Machine-learning estimates, not calculations

{"formula": "alpha-quartz silicon(IV) oxide", "sg": "P3221", "case": "pair made of substitutional Na on the Si site and interstitial H", "xc": "ML-HSE", "binding energy of the complex for Na_Si⁻ + H_i⁺ -> (Na_Si-H_i)⁰ (> 0 is attractive) [eV]": 3.16}
{"formula": "wurtzite beryllium monoxide", "case": "pair made of substitutional B on the Be site and substitutional Na on the Be site", "xc": "ML-estimated HSE", "binding energy of the complex for neutral defects (> 0 is attractive) [eV]": 8}
{"formula": "zinc monoxide", "case": "pair made of substitutional Cl on the O site and interstitial F", "xc": "ML-predicted HSE", "binding energy of the complex for Cl_O⁺ + F_i⁻ -> (Cl_O-F_i)⁰ (> 0 is attractive) [eV]": 0.76}
{"formula": "Si2N2O", "sg": "Cmc21", "case": "C migration by the vacancy mechanism, orthorhombic, on N's site, paired with a vacancy of N, charge 0", "xc": "estimated HSE", "migration barrier [eV]": 4.72}
{"formula": "ordered Hf0.5Zr0.5O2", "sg": "Pc", "case": "pair made of substitutional W on the Hf site and a vacancy on the Hf sublattice, an ordered alloy", "xc": "estimated HSE", "binding energy of the complex for W_Hf⁴⁻ + V_Hf⁴⁻ -> (W_Hf-V_Hf)⁸⁻ (> 0 is attractive) [eV]": -1.42}
{"formula": "diamond (carbon)", "case": "pair made of substitutional vanadium and interstitial K", "xc": "estimated HSE", "binding energy of the complex for neutral defects (> 0 is attractive) [eV]": 3.26}
{"formula": "4H-SiC", "sg": "P63mc", "case": "B on Si's site next to Cu on C's site", "xc": "ML-estimated HSE", "binding energy of the complex for B_Si⁻ + Cu_C⁻ -> (B_Si-Cu_C)²⁻ (> 0 is attractive) [eV]": 0.68}
{"formula": "zinc monoselenide", "case": "As_i diffusion, q = +2", "xc": "estimated r²SCAN", "migration barrier [eV]": 0.64}
{"formula": "monoclinic hafnium(IV) oxide", "case": "pair made of substitutional Lu on the Hf site and interstitial Fe", "xc": "estimated HSE", "binding energy of the complex for neutral defects (> 0 is attractive) [eV]": 3.56}
{"formula": "2H-MoS2", "sg": "P63/mmc", "case": "interstitial C next to interstitial Ni", "xc": "estimated HSE", "binding energy of the complex for C_i⁺ + Ni_i⁰ -> (C_i-Ni_i)⁺ (> 0 is attractive) [eV]": 0.56}
{"formula": "2H-tungsten(IV) selenide", "sg": "P63/mmc", "case": "pair made of substitutional C on the W site and substitutional Ca on the W site", "xc": "surrogate HSE", "binding energy of the complex for C_W⁰ + Ca_W⁻ -> (C_W-Ca_W)⁻ (> 0 is attractive) [eV]": 1.37}
{"formula": "beta-trisilicon tetranitride", "case": "pair made of a vacancy on the N sublattice and interstitial K", "xc": "ML-estimated HSE", "binding energy of the complex for Fermi level at the valence band maximum (> 0 is attractive) [eV]": -1.02}
{"formula": "elemental silicon", "case": "pair made of substitutional N and interstitial Cr", "xc": "ML-estimated HSE", "binding energy of the complex for Fermi level in the middle of the gap (> 0 is attractive) [eV]": 1.53}
{"formula": "monoclinic ZrO2", "sg": "P21/c", "case": "Nb on Zr's site next to P on O's site", "xc": "estimated HSE", "remark": "shallow levels aren't counted", "E(2-/-) - E_VBM [eV]": 4.68}
{"formula": "Al2O3", "sg": "R-3c", "case": "Ge migration by the interstitial mechanism, corundum, charge +2", "xc": "ML-estimated r²SCAN", "migration barrier [eV]": 2.39}
{"formula": "bixbyite scandium sesquioxide", "sg": "Ia-3", "case": "Co_i diffusion, q = 0", "xc": "ML-r²SCAN", "migration barrier [eV]": 0.86}
{"formula": "hexagonal lanthanum sesquioxide", "case": "pair made of substitutional S on the O site and interstitial K", "xc": "ML-predicted HSE", "binding energy of the complex for Fermi level at the conduction band minimum (> 0 is attractive) [eV]": 0.34}
{"formula": "aluminium nitride", "case": "pair made of interstitial H and interstitial O", "xc": "surrogate HSE", "binding energy of the complex for H_i⁺ + O_i⁰ -> (H_i-O_i)⁺ (> 0 is attractive) [eV]": 0.78}
{"formula": "c-boron nitride", "case": "pair made of substitutional Ba on the B site and substitutional Be on the B site", "xc": "estimated HSE", "remark": "shallow levels aren't counted", "E(2-/-) - E_VBM [eV]": 3.28}
{"formula": "zircon-type hafnium(IV) silicate", "case": "pair made of substitutional As on the Si site and a vacancy on the O sublattice", "xc": "ML-HSE", "remark": "shallow levels aren't counted", "E(+/3+) - E_VBM [eV]": 1.89}
{"formula": "gallium monoarsenide", "case": "pair made of substitutional Mg on the Ga site and interstitial vanadium", "xc": "surrogate HSE", "binding energy of the complex for Fermi level in the middle of the gap (> 0 is attractive) [eV]": 0.61}
{"formula": "β-Ga2O3", "sg": "C2/m", "case": "interstitial C next to interstitial Fe", "xc": "ML-predicted HSE", "remark": "shallow levels aren't counted", "E(0/+) - E_VBM [eV]": 3.72}
{"formula": "zinc telluride", "case": "pair made of substitutional C on the Te site and substitutional C on the Te site", "xc": "ML-predicted HSE", "binding energy of the complex for Fermi level at the valence band maximum (> 0 is attractive) [eV]": 0.83}
{"formula": "indium monophosphide", "case": "Au_i diffusion, q = -1", "xc": "estimated r²SCAN", "migration barrier [eV]": 0.8}